Values estimated by a neural network for real and hypothetical materials (not first-principles results)

When the neutral O vacancy in Mn2Fe3CrO8 (R-3m) is calculated with ML-r2SCAN+U, the change of the net moment by a vacancy is -0.062 μB.
When the neutral O vacancy in Sm2Zr2O7 (P4_32_12) is calculated with ML-r2SCAN (remark: 4f moments left out), the change of the net moment by a vacancy is 0.002 μB.
When a neutral O vacancy in Ba6HfIn2SnPt4O22 (P63/mmc) is calculated with ML-r2SCAN, the change of the net moment by a vacancy is -0.013 μB.
We ran ML-r2SCAN on the neutral As vacancy in arsenopyrite FeAsS and found that its change of the net moment by a vacancy is 0.967 μB.
We ran ML-r2SCAN+rVV10 on the neutral O vacancy in SrGa2La2O7 (Cmcm) and found that its change of the net moment by a vacancy is 0.000 μB.
We ran ML-r2SCAN on a neutral O vacancy in Sr5La3Sn4Ta4O24 (P1) and found that its change of the net moment by a vacancy is 0.001 μB.
We ran ML-r2SCAN on the neutral O vacancy in K2Rh2SnO6 (C2/m) and found that its change of the net moment by a vacancy is 0.000 μB.
We ran ML-r2SCAN on the neutral N vacancy in Th19Ti13N32 (R32) and found that its change of the net moment by a vacancy is 0.005 μB.